Estimated by a model fitted to DFT

[ML-predicted r2SCAN+rVV10] Ag(100)/Nb₅Se₄(110) stack: work of separation per unit area = 1.3 J m⁻²